At the ML-DFT-HSE06 level, the (211) surface plane of copper(I) vanadate (Cu₃VO₄) (P2/c, No. 13) (from the bulk band edges) shows an ionization energy of 6.0 eV.
At the ML-r²SCAN+rVV10 with HSE06 band edges level, a gallium self-interstitial in LuGa₃As₄ (P4̄3m, No. 215) (in the growth regime where the defect forms most readily) (remark: further charges may be stable) shows a formation energy ΔEf with the Fermi level at the center of the bandgap of 1.8 eV.
At the ML-DFT-r2SCAN level, Ti₂OsBe(101̄0) (P6̄2m, No. 189) shows a surface energy of 2.3 J m-2.
According to ML-r²SCAN+rVV10, Li₃NbMo₃O₁₀ (Pnma, No. 62) (remark: without LO-TO splitting) has an ω_max(Γ) of 825 1/cm.
According to ML-r²SCAN and r²SCAN+rVV10, lithium aluminum telluride (LiAlTe₂) (I4/mcm, No. 140) has a high-frequency dielectric constant of 6.4.
According to ML-PBEsol with spin–orbit coupling, Sc2Te2Pt2Pb (Pm-3m) has an electron-phonon resistivity at 300 K of 54 uOhm cm.
At the ML-DFT-r2SCAN level, CaIr₂Ge₂ (I4/mmm, No. 139) (remark: without LO-TO splitting) shows an ω_max(Γ) of 271 1/cm.
According to ML-DFT-r2SCAN, a neutral Ga vacancy in LaIrGa (Pnma) (Ga-rich) has an energy of formation of 1.9 eV.